These calculated values have been blurred a little, so none is exact

* HfO2 in Pca21, Ti-on-Hf substitution adjacent to the Si-on-Hf substitution: approximate HSE06 binding energy associated with Si_Hf(+1) + Ti_Hf(0) → Si_Hf–Ti_Hf(+1) 0.39 eV
* corundum (Al2O3), C on O's site next to interstitial Cu: approximate HSE06 (remark: the host may rearrange around C_O–Cu_i(-3); the host may rearrange around Cu_i(-1); a level of C_O–Cu_i may be missing) binding energy (positive if they attract) (C_O(-2) + Cu_i(-1) → C_O–Cu_i(-3)) 0.96 eV
* wurtzite GaN, one Mg atom in place of a host Ga atom in the first coordination shell of In at a site normally held by Ga: approximate HSE06 binding energy (Fermi level at the conduction band's bottom) 0.25 eV
* 4H-SiC in P63mc, Mg on Si's site next to vanadium (V, which isn't a vacancy) on Si's site: approximate hybrid DFT (HSE06) transition level ε(-1/-2) measured from the VBM 2 eV